Learned estimates of DFT results for possibly hypothetical materials (not simulated directly):

Ta4Nb3Mo (P4/mmm) by ML-r²SCAN → plasma energy ħω_p 7.6 eV
Mg15Fe6Co2Rh intermetallic (No. 2) by ML-r²SCAN → plasma energy ħω_p 3.0 eV
Nb3FeRu2 intermetallic (No. 65) by ML-r²SCAN → plasma energy ħω_p 3.7 eV
Al5Ge3 (Cmcm) by ML-r²SCAN → plasma energy ħω_p 5.6 eV
Au3Bi2Cu4Ti3Zn7 (No. 156) by ML-r²SCAN → plasma energy ħω_p 2.8 eV
PtCaBi6 intermetallic (No. 148) by ML-r2SCAN+rVV10 → plasma energy ħω_p 4.1 eV
Li5Ir4F (lithium iridium fluoride) (No. 194) by ML-r2SCAN+rVV10 → plasma energy ħω_p 6.6 eV
CaMn3P4Rh3 (No. 63) by ML-r²SCAN → plasma energy ħω_p 1.9 eV